Surrogate-model predictions

compound & functional & remark & separation work [J/m²] \\
\hline
orthorhombic Zn$_{2}$SnO$_{4}$(100) [spinel (110)] grown on monoclinic BaBiO$_{3}$(10$\bar{1}$) & surrogate r²SCAN+rVV10 & - & 2 \\
cubic PtAl(111) grown on hexagonal Al$_{5}$C$_{3}$N(0001) & surrogate r²SCAN+rVV10 & this method failed a lab check: work of separation & 1.8 \\